# Machine-learning estimates for materials that may not exist (not calculations)

At the ML-r²SCAN with HSE06 band edges level, Dy vacancy in Dy2O2Se (space group P-3m1) (remark: further charges may be stable; 4f levels left out) shows an ε(+1/0) − E$_{v}$ of 0.21 eV.

At the ML-r²SCAN+rVV10 with HSE06 band edges level, Cd on Au's site in CdAuS2 (space group P-1) (remark: further charges may be stable) shows an ε(+1/0) − E$_{v}$ of 1.23 eV.

At the ML-DFT-HSE06 level, H replacing O in monoclinic ClErO$_{4}$W (space group C2/m) (remark: further charges may be stable; 4f levels left out) shows an ε(+1/0) − E$_{v}$ of 3.06 eV.

According to ML-r²SCAN with HSE06 band edges, Eu replacing Zn in cubic zinc sulphide (space group F$\bar{4}$3m) (remark: further charges may be stable) has an ε(+1/0) − E$_{v}$ of 1.08 eV.

At the ML-r²SCAN+rVV10 with HSE06 band edges level, Dy replacing Cd in hexagonal cadmium selenide (space group P6$_{3}$mc) (remark: further charges may be stable; 4f levels left out) shows an ε(+1/0) − E$_{v}$ of 1.56 eV.

At the ML-DFT-HSE06 level, a S self-interstitial in trigonal HgMgS$_{2}$ (space group P3m1) (remark: further charges may be stable) shows an ε(+1/0) − E$_{v}$ of 0.56 eV.

At the ML-r²SCAN+rVV10 with HSE06 band edges level, H vacancy in C7H14Se2O4 (space group P-1) (remark: further charges may be stable) shows an ε(+1/0) − E$_{v}$ of 0.91 eV.

At the ML-r²SCAN with HSE06 band edges level, Ge replacing In in tetragonal In$_{3}$Ru (space group P4$_{2}$/mnm) (remark: further charges may be stable) shows an ε(+1/0) − E$_{v}$ of 0.53 eV.

At the ML-r²SCAN with HSE06 band edges level, an As substitutional in orthorhombic silicon (space group Cmcm) (remark: further charges may be stable) shows an ε(+1/0) − E$_{v}$ of 1.00 eV.

At the ML-DFT-HSE06 level, La replacing Zn in tetragonal MgSe$_{2}$Zn (space group P$\bar{4}$m2) (remark: further charges may be stable) shows an ε(+1/0) − E$_{v}$ of 2.93 eV.

According to ML-DFT-HSE06, N replacing O in BGO (bismuth germanate) (remark: further charges may be stable) has an ε(+1/0) − E$_{v}$ of 0.78 eV.

At the ML-r²SCAN with HSE06 band edges level, Sn replacing As in monoclinic As$_{3}$Sr$_{2}$Zn$_{2}$ (space group C2/m) (remark: further charges may be stable) shows an ε(+1/0) − E$_{v}$ of 0.08 eV.

According to ML-DFT-HSE06, I replacing S in monoclinic Na$_{5}$PaS$_{5}$ (space group C2/m) (remark: further charges may be stable) has an ε(+1/0) − E$_{v}$ of 2.44 eV.

According to ML-r²SCAN with HSE06 band edges, Al replacing Mg in cubic HgMg$_{3}$S$_{4}$ (space group P$\bar{4}$3m) (remark: further charges may be stable) has an ε(+1/0) − E$_{v}$ of 2.92 eV.

At the ML-r²SCAN with HSE06 band edges level, a Sb vacancy in cubic Cu$_{3}$La$_{3}$Sb$_{4}$ (space group I$\bar{4}$3d) (remark: further charges may be stable) shows an ε(+1/0) − E$_{v}$ of 0.47 eV.

At the ML-r²SCAN with HSE06 band edges level, Mn replacing Y in monoclinic yttrium pyrosilicate (space group C2/m) (remark: further charges may be stable) shows an ε(+1/0) − E$_{v}$ of 1.46 eV.

According to ML-r²SCAN with HSE06 band edges, a Be self-interstitial in rhombohedral BeCMg (space group R3m) (remark: further charges may be stable) has an ε(+1/0) − E$_{v}$ of 1.43 eV.

According to ML-DFT-HSE06, an Al vacancy in tetragonal AlP$_{2}$ (space group P4$_{3}$2$_{1}$2) (remark: further charges may be stable) has an ε(+1/0) − E$_{v}$ of 0.69 eV.

According to ML-DFT-HSE06, Be replacing B in orthorhombic BCaCrO$_{4}$ (space group Ccc2) (remark: further charges may be stable) has an ε(+1/0) − E$_{v}$ of 0.62 eV.

At the ML-r²SCAN with HSE06 band edges level, Al replacing Mg in rhombohedral magnesium metasilicate (space group R$\bar{3}$) (remark: further charges may be stable) shows an ε(+1/0) − E$_{v}$ of 7.42 eV.

At the ML-DD-RSH-CAM level, vanadium replacing Al in tetragonal lithium aluminum telluride (space group I$\bar{4}$2d) (remark: further charges may be stable) shows an ε(+1/0) − E$_{v}$ of 0.10 eV.

According to ML-r²SCAN with HSE06 band edges, Cl replacing O in tetragonal zirconium dioxide (remark: further charges may be stable) has an ε(+1/0) − E$_{v}$ of 5.22 eV.

According to ML-DFT-HSE06, Cl replacing O in monoclinic tin(IV) selenite (space group P2$_{1}$/c) (remark: further charges may be stable) has an ε(+1/0) − E$_{v}$ of 2.60 eV.

At the ML-DD-RSH-CAM level, Mo replacing Ta in monoclinic yttrium tantalate (space group C2/c) (remark: further charges may be stable) shows an ε(+1/0) − E$_{v}$ of 3.67 eV.

At the ML-DD-RSH-CAM level, an O vacancy in monoclinic BaMg$_{5}$O$_{6}$ (space group C2/m) (remark: further charges may be stable) shows an ε(+1/0) − E$_{v}$ of 4.84 eV.

According to ML-DFT-HSE06, Al replacing Zn in triclinic HO$_{8}$P$_{2}$RbZn$_{2}$ (space group P$\bar{1}$) (remark: further charges may be stable) has an ε(+1/0) − E$_{v}$ of 5.37 eV.

According to ML-DFT-HSE06, Sn replacing Tl in monoclinic BSe$_{3}$Tl$_{3}$ (space group P2$_{1}$/m) (remark: further charges may be stable) has an ε(+1/0) − E$_{v}$ of 1.16 eV.

According to ML-DFT-HSE06, Pr on Ca's site in Ba2CaAl2As4 (space group C2/m) (remark: further charges may be stable; 4f levels left out) has an ε(+1/0) − E$_{v}$ of 0.79 eV.

At the ML-DFT-HSE06 level, F replacing S in monoclinic CuSScTe (space group P2$_{1}$/c) (remark: further charges may be stable) shows an ε(+1/0) − E$_{v}$ of 0.95 eV.

According to ML-r²SCAN with HSE06 band edges, a Si vacancy in monoclinic Co$_{2}$O$_{7}$Si$_{2}$ (space group C2/c) (remark: further charges may be stable) has an ε(+1/0) − E$_{v}$ of 1.40 eV.

According to ML-r²SCAN with HSE06 band edges, Dy replacing N in tetragonal BaGa$_{2}$N$_{2}$Na$_{2}$O$_{2}$ (space group P4$_{2}$/m) (remark: further charges may be stable; 4f levels left out) has an ε(+1/0) − E$_{v}$ of 2.39 eV.

At the ML-DD-RSH-CAM level, Sr replacing Zn in monoclinic BeCa$_{2}$P$_{4}$Zn$_{3}$ (space group C2/m) (remark: further charges may be stable) shows an ε(+1/0) − E$_{v}$ of 0.01 eV.